Estimated by a model fitted to DFT

Fd-3m LuIr2(100) on Pm-3m Pd3Sn(110) / ML-r²SCAN+rVV10 / work of separation per unit area: 3.7 J/m2
trigonal SiTe2 (0001)/rhombohedral SnSb2Te4 (0001) junction / ML-r²SCAN+rVV10 (remark: this method failed a lab check: work of separation) / work of separation per unit area: 0.2 J/m2
monoclinic Pt5Se4 (001)/tetragonal MnIr (110) junction / ML-r²SCAN+rVV10 / work of separation per unit area: 2.5 J/m2
hexagonal ScTe (10-10)/rhombohedral RbSmS2 (0001) junction / ML-r²SCAN+rVV10 (remark: this method failed a lab check: work of separation) / work of separation per unit area: 0.3 J/m2